Ca2CuSr3 in Pca21, (110) face by ML-DFT (r2SCAN) -> surface energy 0.42 J/m2
monolayer GeS on Ni(100) by ML-r²SCAN+rVV10 with HSE06 band edges (remark: this method failed a lab check) -> electron barrier 0.88 eV
Bi2SSr in Pmm2 by ML-DFT (r2SCAN) -> shear modulus 14.7 GPa
Au2BeS4Si in I222, neutral sulfur vacancy, S-rich by ML-r²SCAN+rVV10 -> formation energy 2.16 eV
cubic BaZrO3(100) on top of orthorhombic Ba3P4(110) by ML-r²SCAN+rVV10 (remark: this method failed a lab check) -> work of separation 0.98 J/m²
BeTe (beryllium telluride) in P63mc, tellurium interstitial migration, path: the easiest by ML-HSE06 on a learned potential's paths -> migration barrier 0.15 eV
interface of GaAs0.0625Sb0.9375 with Al0.8125Ga0.1875As (substrate: AlP0.8125Sb0.1875(001)) by ML-HSE06+SOC (remark: this method failed a lab check) -> hole barrier from the first layer into the second 1.61 eV
interface of GaP with In0.125Al0.875P0.625Sb0.375 (substrate: GaP(110)) by ML-HSE06+SOC (remark: this method failed a lab check) -> hole barrier from the first layer into the second -0.83 eV